Within ML-DFT-r2SCAN, B2Nb2Ni [Cmmm] is found to have a highest plasma frequency ω_p in any direction of 4.5 eV.
AgAu5Ni6 [P2/m] was studied in ML-DFT-r2SCAN, where its highest plasma frequency ω_p in any direction equals 5.0 eV.
Ir4PtRh5 [P4/mmm] was studied in ML-DFT-r2SCAN, where its highest plasma frequency ω_p in any direction equals 8.4 eV.
Within ML-DFT-r2SCAN, V3Nb8 [C2/m] is found to have a highest plasma frequency ω_p in any direction of 5.3 eV.
Al2AuLaRh [P4/nmm] was studied in ML-DFT-r2SCAN, where its highest plasma frequency ω_p in any direction equals 4.4 eV.
Within ML-DFT-r2SCAN, Th2GaP [P21/m] is found to have a highest plasma frequency ω_p in any direction of 3.6 eV.
Within ML-DFT-r2SCAN, Ba2Cu4Hf3In [P-4m2] is found to have a highest plasma frequency ω_p in any direction of 3.5 eV.
La2Mg2Te [P-62m] was studied in ML-r2SCAN+rVV10, where its highest plasma frequency ω_p in any direction equals 2.6 eV.
Rh4PdS8 [C2/m] was studied in ML-DFT-r2SCAN, where its highest plasma frequency ω_p in any direction equals 1.7 eV.
Within ML-DFT-r2SCAN, Ru4AuGa5 [P4/mmm] is found to have a highest plasma frequency ω_p in any direction of 6.1 eV.
Within ML-DFT-r2SCAN, Au6Ti2Zr [C2/m] is found to have a highest plasma frequency ω_p in any direction of 2.9 eV.
Within ML-DFT-r2SCAN, Nb5S2Se2 [C2/m] is found to have a highest plasma frequency ω_p in any direction of 3.4 eV.